Estimates, from a fitted model

Columns: ML-estimated heat of formation [eV/atom]; ML-estimated hardness H [GPa]; ML-estimated linear thermal expansivity [10⁻⁶ K⁻¹]; ML-estimated thermal conductivity [W/(m K)]
YSn -0.9, 2.56, 12.6, 22
cubic La5Sn24 (I-43m) -0.41, 1.18, 16.5, 18
K2NaTbCl6 -2.4, 0.64, 31.9, 1.0
Y2Mg5 -0.12, 2.08, 17.7, 23
Rb2C2S4 -0.57, 0.88, 33.4, 1.3
EuBrF -3.3, 1.74, 21.3, 1.6
ordered Al2Se1.5S1.5 -1.3, 3.41, 9.6, 2.5
CrGd2 0.00, 1.57, 15.5, 3.0